Neural-network predictions for known or invented materials (not calculations).

Calculations on the (10-14) surface plane of Cr<sub>5</sub>Fe<sub>7</sub>Co<sub>12</sub> intermetallic (space group R32) with ML-r²SCAN yield a surface energy of 2.63 J/m².